Values estimated by a neural network for possibly hypothetical materials

With ML-r2SCAN+U, we obtain for the (110) surface of MgS2O4 (I41/a) a filled surface states above valence top of 0.436 eV.